Learned estimates of DFT results for materials that may not exist:

amorphous As60Ga40 oxide was studied in ML-DFT (r2SCAN) (remark: a learned potential made the glass), where its dielectric constant κ (static) equals 8.6.

melt-quenched amorphous Al0.71Sr0.16La0.13O0.98N0.29 was studied in ML-DFT (r2SCAN) (remark: a learned potential made the glass), where its dielectric constant κ (static) equals 12.1.

melt-quenched amorphous Te15Se85 (at.%) was studied in ML-DFT (r2SCAN) (remark: a learned potential made the glass), where its dielectric constant κ (static) equals 12.0.

Within ML-DFT (r2SCAN), amorphous Hf41Zr35Al18Sc6 oxynitride with 46% N (remark: a learned potential made the glass) is found to have a dielectric constant κ (static) of 23.6.

Within ML-DFT (r2SCAN), melt-quenched amorphous ZrO2–Ta2O5–Al2O3 (91.3 mol% ZrO2, 5.4 mol% Ta2O5, 3.3 mol% Al2O3) (remark: a learned potential made the glass) is found to have a dielectric constant κ (static) of 22.9.

melt-quenched amorphous Al2O3–HfO2–WO3 (66.7 mol% Al2O3, 25 mol% HfO2, 8.3 mol% WO3) was studied in ML-DFT (r2SCAN) (remark: a learned potential made the glass), where its dielectric constant κ (static) equals 10.4.

amorphous Zr57Al43 oxide was studied in ML-DFT (r2SCAN) (remark: a learned potential made the glass), where its dielectric constant κ (static) equals 17.4.

Within ML-DFT (r2SCAN), melt-quenched amorphous Ta2O5–Ga2O3–SiO2 (59.6 mol% Ta2O5, 15.8 mol% Ga2O3, 24.6 mol% SiO2) (remark: a learned potential made the glass) is found to have a dielectric constant κ (static) of 13.5.

Within ML-DFT (r2SCAN), melt-quenched amorphous Ge11Se68S21 (at.%) (remark: a learned potential made the glass) is found to have a dielectric constant κ (static) of 6.96.

melt-quenched amorphous Ge16As44Te40 (at.%) was studied in ML-DFT (r2SCAN) (remark: a learned potential made the glass), where its dielectric constant κ (static) equals 20.2.

amorphous Hf50Al42Si8 oxide was studied in ML-DFT (r2SCAN) (remark: a learned potential made the glass), where its dielectric constant κ (static) equals 13.4.

Within ML-DFT (r2SCAN), amorphous P36Se64 (remark: a learned potential made the glass) is found to have a dielectric constant κ (static) of 10.0.